Within ML-r²SCAN, Ca4PdAu (space group P4/mmm) is found to have a permittivity at 633 nm (ε1) of -13.2.